The numbers that follow are not calculations or measurements: all are machine-learned estimates of what the specified method would give. Some random noise has been added.

In the surrogate HSE06 description of CaF2 (Fm-3m) with substitutional Hf on the Ca site sitting right next to the Sn-on-Ca substitution (remark: all defects neutral), the pairwise binding energy is about 1.38 eV.
Turning to a single Hf interstitial directly beside a single F interstitial in WS2 (P63/mmc), the surrogate HSE06 binding energy (neutral pair relative to its separate neutral parts, positive if bound) amounts to 2.3 eV.
The predicted complex binding energy (sum of the two neutral formation energies minus that of the neutral pair) for a defect pair in CdTe with one C atom in an interstitial position next to Mo at an interstitial site, using surrogate HSE06, is 4.4 eV.
With exchange and correlation described by surrogate HSE06, the pair binding energy (neutral charge states, negative if unbound) for the F_i defect directly beside Sb substituting for O in La2O3 is about 0.1 eV.
